| Crystal | Symmetry | Functional | Result |
|---|---|---|---|
| Pt₂MoCo | Fm3̄m | ML-r2SCAN meta-GGA | absolute DOS spin polarization at EF 0.5 % |
| Mg₉O₈(ONa)Cl | Cm | ML-HSE06+D3 | total magnetic moment per atom 0.000 μB/atom |
| ZnNbNiSi₂ | C2/m | ML-r2SCAN meta-GGA | Fermi-level density of states 0.374 per eV per atom |
| AuRu₂Pd | Fm3̄m | ML-r2SCAN meta-GGA | vF,rms 4.90 ×10⁵ m/s |
| MnPd₅Zn₂ | I4/mmm | ML-r2SCAN meta-GGA | second-order elastic constant C11 228 GPa |
| Fe2Ge | P63/mmc | ML-r2SCAN meta-GGA | vibrational Helmholtz energy A_vib at 298 K -14 meV atom⁻¹ |
| Zn4TeSe3 | Pmn21 | ML-r2SCAN meta-GGA | total magnetic moment per atom 0.000 μB/atom |
| MoMn2 | P63/mmc | ML-r2SCAN meta-GGA | ratio of absorption cross-section to particle volume for a small sphere suspended in water at wavelengths of 400 to 700 nm 9.6 μm²/μm³ |